formula & symmetry & theory & resistivity ρ at 300 K [uOhm cm] \\
\hline
Y5Se6 & P321 & ML-r2SCAN & 63 \\
tantalum rhenium nickel boride Ta$_{5}$ReNi$_{2}$B$_{6}$ & #38 & ML-PBEsol & 32.4 \\
intermetallic NiIr & #221 & ML-PBEsol & 11.1 \\
LaMg4Cu & P-3m1 & ML-r2SCAN & 36.0 \\
LiCu$_{7}$SbPt$_{5}$ & #25 & ML-r2SCAN & 8.2 \\
titanium aluminum nitride TiAlN & #156 & ML-r2SCAN & 24.1 \\
Y2Zn5Cu5 & Pmmm & ML-r2SCAN & 16.0 \\
Sb$_{8}$Te & #189 & ML-PBEsol + spin-orbit coupling & 32.8 \\
intermetallic Dy$_{3}$Hg$_{4}$Cd & #123 & ML-r2SCAN & 33.7 \\
scandium tin telluride Sc$_{2}$SnTe$_{5}$ & #44 & ML-r2SCAN & 76 \\
LaYMgGa$_{5}$Pd & #44 & ML-r2SCAN & 34.7 \\
hafnium indium carbide HfIn$_{4}$C$_{4}$ & #164 & ML-PBEsol + spin-orbit coupling & 55 \\